Approximate values from a learned model for real and hypothetical materials

ML-r²SCAN+U run on ScCr2CoF10 in P-1 finished: energy separation to the next conduction band of the same spin = 0.1 eV
ML-r²SCAN+U run on BaCoPaO5 in P-1, No. 2 finished: energy separation to the next conduction band of the same spin = 0.0 eV
ML-DFT (r2SCAN) run on CuZnMo2O8 in P1 finished: energy separation to the next conduction band of the same spin = 1.4 eV
ML-DFT (r2SCAN) run on BaVS3 in Pnma, No. 62 finished: energy separation to the next conduction band of the same spin = 0.0 eV
ML-r²SCAN+U run on BaCoMoO6 in P-1, No. 2 finished: energy separation to the next conduction band of the same spin = 0.0 eV
ML-DFT (r2SCAN) run on Na2CrIO6 in Cc, No. 9 finished: energy separation to the next conduction band of the same spin = 0.3 eV
ML-r²SCAN+U run on YBiNi2C6 in R3 finished: energy separation to the next conduction band of the same spin = 0.2 eV
ML-DFT (r2SCAN) run on MnV8Si2Ag3S18 in P1, No. 1 finished: energy separation to the next conduction band of the same spin = 0.1 eV
ML-DFT (r2SCAN) run on NiTeO3 in Fmm2, No. 42 finished: energy separation to the next conduction band of the same spin = 0.1 eV
ML-DFT (r2SCAN) run on V9Se8 in P1, No. 1 finished: energy separation to the next conduction band of the same spin = 0.0 eV
ML-r²SCAN+U run on LiAc3Co2O9 in P-3m1, No. 164 finished: energy separation to the next conduction band of the same spin = 0.2 eV
ML-r²SCAN+U run on Ca2CoSbO6 in P2_1/m, No. 11 finished: energy separation to the next conduction band of the same spin = 0.0 eV
ML-DFT (r2SCAN) run on Na2VIO6 in P2_1/c, No. 14 finished: energy separation to the next conduction band of the same spin = 0.0 eV
ML-r²SCAN+U run on Mg4GdHg3O12 in Cm, No. 8 finished: energy separation to the next conduction band of the same spin = 0.6 eV
ML-DFT (r2SCAN) run on Co2V2O7 in P2_1/c, No. 14 finished: energy separation to the next conduction band of the same spin = 0.0 eV
ML-r²SCAN+U run on BiMg2MnO6 in P2_1, No. 4 finished: energy separation to the next conduction band of the same spin = 0.3 eV
ML-r²SCAN+rVV10 run on RbKPuS3 in P2_1/m, No. 11 finished: energy separation to the next conduction band of the same spin = 0.0 eV
ML-r²SCAN+U run on Cs2LiMoF6 in Fm-3m, No. 225 finished: energy separation to the next conduction band of the same spin = 0.0 eV
ML-r²SCAN+U+rVV10 run on Na3Cr2I9 in P6_3/mmc, No. 194 finished: energy separation to the next conduction band of the same spin = 0.0 eV
ML-r²SCAN+rVV10 run on BaCeCuSe2Ge in Cmcm finished: energy separation to the next conduction band of the same spin = 0.1 eV
ML-r²SCAN+U run on CaCdCuCl6 in P4_2nm, No. 102 finished: energy separation to the next conduction band of the same spin = 0.0 eV
ML-r²SCAN+U run on ZrRuO4 in C2/m, No. 12 finished: energy separation to the next conduction band of the same spin = 0.1 eV
ML-r²SCAN+U run on Ag2VSbO6 in P2_1/m, No. 11 finished: energy separation to the next conduction band of the same spin = 0.1 eV
ML-r²SCAN+U+rVV10 run on Mg2NiCl6 in C2/m finished: energy separation to the next conduction band of the same spin = 0.1 eV